Task: estimate the ML-r2SCAN+rVV10 result for β′-TaRu (101) covered by cubic TaIr$_3$ (110).
Answer: smallest cross-interface atomic separation 2.51 Å

Q: What does ML-r2SCAN+rVV10 give for tetragonal BaAu$_2$O$_4$ (110) covered by cubic SrSe (100), fit 2?
A: The smallest cross-interface atomic separation is 2.26 Å.

Q: What does ML-r2SCAN+rVV10 give for cubic BaSnO$_3$ (110) covered by bcc V (110)?
A: The smallest cross-interface atomic separation is 1.91 Å.

Q: What does ML-r2SCAN+rVV10 give for monoclinic Pd$_7$Se$_2$ (100) covered by rhombohedral KDyS$_2$ (0001)?
A: The smallest cross-interface atomic separation is 2.57 Å.

Q: What does ML-r2SCAN+rVV10 give for I4/mmm Na4OI2(001) on P4mm BaTiO3(100)?
A: The smallest cross-interface atomic separation is 2.73 Å.

Task: estimate the ML-r2SCAN+rVV10 result for cubic CoGa (111) covered by hexagonal AlN (11-20).
Answer: smallest cross-interface atomic separation 1.87 Å

Task: estimate the ML-r2SCAN+rVV10 result for aragonite-type LaBO$_3$ (011) covered by tetragonal WB (001).
Answer: smallest cross-interface atomic separation 2.11 Å

Q: What does ML-r2SCAN+rVV10 give for β-Ta$_2$N (10-10) covered by rhombohedral NaInSe$_2$ (10-14)?
A: The smallest cross-interface atomic separation is 2.47 Å.

Task: estimate the ML-r2SCAN+rVV10 result for tetragonal CoGa$_3$ (001) covered by rhombohedral Sb (01-15).
Answer: smallest cross-interface atomic separation 2.56 Å

Q: What does ML-r2SCAN+rVV10 give for chalcopyrite MgGeP$_2$ (001) covered by trigonal SrMg$_2$N$_2$ (0001)?
A: The smallest cross-interface atomic separation is 1.82 Å.

Task: estimate the ML-r2SCAN+rVV10 result for cubic TaN (100) covered by L12 Ni$_3$Si (110), fit 2.
Answer: smallest cross-interface atomic separation 1.99 Å

Q: What does ML-r2SCAN+rVV10 give for Fm-3m ErAs(100) on Cmcm LaRh(010)?
A: The smallest cross-interface atomic separation is 2.69 Å.

Q: What does ML-r2SCAN+rVV10 give for γ′-Cu$_3$Al (001) covered by fcc Au (100)?
A: The smallest cross-interface atomic separation is 2.51 Å.

Q: What does ML-r2SCAN+rVV10 give for rhombohedral NaErS$_2$ (10-14) covered by cubic LiBr (110)?
A: The smallest cross-interface atomic separation is 2.44 Å.

Task: estimate the ML-r2SCAN+rVV10 result for fcc Cu (110) covered by zinc-blende ZnTe (110), fit 4.
Answer: smallest cross-interface atomic separation 2.41 Å

Q: What does ML-r2SCAN+rVV10 give for Pm-3m Ba3SnO(111) on R-3m BaSiF6(10-10)?
A: The smallest cross-interface atomic separation is 2.58 Å.